Neural-network predictions for known or invented materials (not calculations).

* rhombohedral HgK<sub>4</sub>As<sub>2</sub> in No. 166: ML-r2SCANh predicted band gap 1.58 eV
* Si2GeMo4N6 in P-6m2: ML-r²SCAN predicted band gap 0.00 eV
* tetragonal Al<sub>2</sub>FeSi<sub>2</sub>Hg<sub>2</sub>Rh<sub>5</sub> in No. 99: ML-r²SCAN predicted band gap 0.00 eV
* ScTaBe7 in R-3m: ML-r²SCAN predicted band gap 0.00 eV
* rhombohedral MgGe<sub>2</sub>Bi<sub>2</sub> in No. 166: ML-r2SCAN+rVV10 predicted band gap 0.00 eV
* CaV2F12 in P-4m2: ML-r2SCAN+rVV10 predicted band gap 3.31 eV
* hexagonal ordered Mg<sub>1.5</sub>Hg<sub>0.5</sub>Pt in No. 183: ML-r²SCAN predicted band gap 0.00 eV
* rhombohedral BiPt<sub>8</sub> in No. 166: ML-r²SCAN predicted band gap 0.00 eV